| crystal | symmetry | system | functional | remark | result |
|---|---|---|---|---|---|
| hexagonal YbRhIn | P-62m | - | ML-r²SCAN | - | plasma frequency 2.84 eV |
| cubic Sc2Zn3InPt2 | F-43m | - | ML-r²SCAN | - | E_f -0.73 eV atom⁻¹ |
| Mg2HgAs2 | C2/c | (100) surface | ML-r²SCAN+rVV10 | - | ionisation energy 4.70 eV |
| Bi3AlP4 | P-43m | Al/Bi site exchange, charge: 0 | ML-r²SCAN | - | close anti-site pair energy 0.61 eV |
| cubic Laves phase ZrNi2 (1 1 1) surface | - | - | ML-r²SCAN | - | surface energy σ 2.11 J m-2 |
| film of hcp Er(0001) on fluorite CaF2(111) | - | - | ML-r²SCAN+rVV10 | this method failed a lab check | work of separation (WoS) 0.82 J m-2 |
| LiBePS4 | Pnma | - | ML-r²SCAN | - | modulus of elasticity in shear 20.6 GPa |
| MgV2S4 | C2/m | - | ML-r²SCAN | - | modulus of elasticity in shear 46.2 GPa |